Machine-learning estimates, not calculations

We ran ML-estimated r2SCAN on interstitial vanadium diffusion in 4H-SiC (2+ charge state) and found that its migration barrier is 2.87 eV.

When W atom at an interstitial site in charge state +6 in ZnSe in F-43m (zinc-blende) is calculated with ML-predicted r2SCAN, the diffusion barrier is 2.08 eV.

We ran surrogate r2SCAN on Mn(i) carrying total charge +2 in silicon and found that its migration barrier is 0.84 eV.